Machine-learning estimates, not calculations

## TiN (100) [Fm-3m]/ErMg (110) [Pm-3m] interface
surrogate r²SCAN+rVV10 results
work of separation W_sep: 2.06 J m⁻²

## Nb (100) [Im-3m]/AgAlSe2 (101) [I-42d] interface
surrogate r²SCAN+rVV10 results
remark: this method failed a lab check: work of separation
work of separation W_sep: 2.64 J m⁻²